Machine-learning estimates, not calculations

Compound & Functional & Remark & Ideal work of separation [J/m^2] \\
\hline
hexagonal ScAl$_3$C$_3$(0001) with a tetragonal SrGa$_4$(101) overlayer & ML-predicted r2SCAN+rVV10 & this method failed a lab check: work of separation & 2.39 \\
tetragonal Ta$_5$Si$_3$(110) with a hexagonal TiSe(10$\bar{1}$0) overlayer & ML-predicted r2SCAN+rVV10 & - & 2.51 \\
orthorhombic ZrSi(001) with a cubic Pt(111) overlayer & ML-predicted r2SCAN+rVV10 & - & 4.72 \\
Pm-3m LuMg(100) on Cmcm HfGe2(001) & ML-predicted r2SCAN+rVV10 & - & 2.8 \\
I41/a CaWO4(001) on I-42m Zr3GeO8(001) & ML-predicted r2SCAN+rVV10 & - & 2.2 \\
monoclinic HfSe$_3$(101) with an orthorhombic ZnAs(001) overlayer & ML-predicted r2SCAN+rVV10 & - & 0.44 \\
cubic LuPd(110) with a cubic Ti$_3$AlC(110) overlayer & ML-predicted r2SCAN+rVV10 & - & 3.03 \\
Pm-3m NbRh3(110) on I4/mmm Mn2Au(001) & ML-predicted r2SCAN+rVV10 & - & 4.23 \\